Values estimated by a neural network for materials that may not exist (not calculations):

compound  method  electron injection barrier [eV]
Co(0001)/LaOBr(001) interface  ML-r2SCAN+rVV10 with HSE06 band edges  1.42
Tl(0001) on SiC(110) (zinc blende structure)  ML-r2SCAN+rVV10 with HSE06 band edges  0.57
In(101)/MgWO4(010) interface  ML-r2SCAN+rVV10 with HSE06 band edges  0.68
Ti(0001)/LaGaO3(100) interface  ML-r2SCAN+rVV10 with HSE06 band edges  1.28
CuAu(101) on CaO(001) (rock salt structure)  ML-r2SCAN+rVV10 with HSE06 band edges  3.16
Mo(110) on SiC(110) (zinc blende structure)  ML-r2SCAN+rVV10 with HSE06 band edges  0.55
Au(111)/SrF2(111) interface  ML-r2SCAN+rVV10 with HSE06 band edges  4.55
Pb(001)/BeO(10−10) interface  ML-r2SCAN+rVV10 with HSE06 band edges  5.03
Pb(001)/CaWO4(112) interface  ML-r2SCAN+rVV10 with HSE06 band edges  1.10
K(110)/YOF(0001) interface  ML-r2SCAN+rVV10 with HSE06 band edges  0.96
Pd(001)/Al-terminated LiAlO2(101) interface  ML-r2SCAN+rVV10 with HSE06 band edges  3.73
CuAu(101)/SnO2(110) interface  ML-r2SCAN+rVV10 with HSE06 band edges  -0.11
Pt(111)/YTaO4(010) interface  ML-r2SCAN+rVV10 with HSE06 band edges  1.93
Cr(110) on ZnWO4(010) (wolframite structure)  ML-r2SCAN+rVV10 with HSE06 band edges  0.41
Ni(111)/corundum-structured In2O3(0001) interface  ML-r2SCAN+rVV10 with HSE06 band edges  -0.13
CuAu(101)/SrMoO4(001) interface  ML-r2SCAN+rVV10 with HSE06 band edges  1.20